Hg0.1875Zn0.25Cd0.4375Mg0.125Te/Hg0.5625Cd0.4375Te on CdTe(110); ML-HSE06 + SOC; predicted band gap Eg of Hg0.5625Cd0.4375Te: 0.273 eV
HgBeS2 (Pna21); ML-r2SCAN meta-GGA; maximum thin-film energy harvesting figure of merit: 1.24 GPa